Machine-learning estimates, not calculations

According to estimated r2SCAN+rVV10, the CoB (210) [Pnma]/Ni3S2 (01-12) [R32] interface has a work of separation of 2.9 J/m².
According to estimated r2SCAN+rVV10, the Nb5Te4 (100) [I4/m]/Ba3V2O8 (0001) [R-3m] interface (remark: this method failed a lab check: work of separation) has a work of separation of 0.24 J/m².
According to estimated r2SCAN+rVV10, the Ir4Si5 (100) [P21/m]/Na (110) [Im-3m] interface has a work of separation of 1.57 J/m².
At the estimated r2SCAN+rVV10 level, the MnAs (10-10) [P63/mmc]/GeSe (001) [Pnma] interface (remark: this method failed a lab check: work of separation) shows a work of separation of 0.93 J/m².
At the estimated r2SCAN+rVV10 level, the TmNiSb (110) [F-43m]/MgPSe3 (0001) [R-3] interface shows a work of separation of 1 J/m².
According to estimated r2SCAN+rVV10, the CeO2 (110) [Fm-3m]/BaCO3 (001) [Pnma] interface has a work of separation of 1.07 J/m².
According to estimated r2SCAN+rVV10, Ni (111) in contact with BaSO4 (100) (remark: this method failed a lab check: a work of adhesion's change between two substrates) has a work of separation of 0.64 J/m².
At the estimated r2SCAN+rVV10 level, the NiSi (001) [Pnma]/ScGe (111) [Cmcm] interface shows a work of separation of 2.55 J/m².
According to estimated r2SCAN+rVV10, the SiC (110) [F-43m]/BeSe (110) [F-43m] interface has a work of separation of 1.64 J/m².
According to estimated r2SCAN+rVV10, Pd (001) in contact with MoSi2 (110) (remark: this method has passed no lab check, and failed one on pairs that react) has a work of separation of 4.25 J/m².
At the estimated r2SCAN+rVV10 level, RuAl (110) in contact with Si-terminated W5Si3 (110) (remark: this method has passed no lab check, and failed one on pairs that react) shows a work of separation of 3.93 J/m².
According to estimated r2SCAN+rVV10, the Y5Ge3 (0001) [P63/mcm]/TiGe2 (010) [Fddd] interface has a work of separation of 2.52 J/m².
According to estimated r2SCAN+rVV10, the Nb5Se4 (110) [I4/m]/SrMg2Bi2 (10-11) [P-3m1] interface (remark: this method failed a lab check: work of separation) has a work of separation of 0.56 J/m².
According to estimated r2SCAN+rVV10, Al3Sc (111) in contact with TiC (001) (remark: this method has passed no lab check, and failed one on pairs that react) has a work of separation of 2.26 J/m².
At the estimated r2SCAN+rVV10 level, Pnnm PtGe2(110) on P21/c Co2Al9(001) shows a work of separation of 2.2 J/m².
At the estimated r2SCAN+rVV10 level, Fm-3m Yb(111) on C2/m TiO(20-1) shows a work of separation of 1.39 J/m².